Estimates, from a fitted model

For each compound: ML-estimated band gap [eV]; ML-estimated high-frequency dielectric constant; ML-estimated enthalpy of formation [eV atom⁻¹]
Cs4LuBi3S7 = 1.36 6.1 -1.12
PbTe0.54Se0.46 = 0.22 26.6 -0.41
Cs0.05Na0.95NbO3 = 3.46 4.70 -2.71
K1.2Rb0.8Ge2Cd3S8 = 2.88 4.62 -0.89
Ba0.95Sr0.05ErAgS3 = 2.56 5.8 -1.86
Ba0.2Sr1.8ZnO3 = 4.08 3.66 -2.66
Sb2Cl4O13 = 4.98 2.93 -0.34
BaLiGe3N5 = 3.51 4.81 -0.61
Cs3Al2Cl9 = 7.06 2.49 -2.16
Sn0.97Ge0.03Se = 0.86 17.0 -0.44
FeH6Br2N2 = 2.82 3.16 -0.56
Cd(SbS3)2 = 1.78 8.2 -0.32
RbPbI1.8Br1.2 = 2.20 4.64 -1.17
MnPt2O6 = 1.05 9.0 -0.99
ordered Al0.5Ga1.5S3 = 3.32 5.2 -1.13
Ge(SnO2)2 = 2.59 4.72 -1.66
SnS1.85Se0.15 = 1.98 7.0 -0.52
Sr3In3H3Os2S10 = 1.96 5.5 -0.99
Gd2Te0.16Se3.84O11 = 4.45 3.74 -1.87
PH6N0.9Cs0.1O2 = 6.29 2.39 -0.83
Zn0.49Co0.51O = 2.76 4.49 -1.53
In0.73Dy0.27VO4 = 3.07 3.96 -2.47
Zr2Au2O7 = 2.42 5.5 -2.10
CsTb9(Cd2S9)2 = 2.38 5.4 -1.93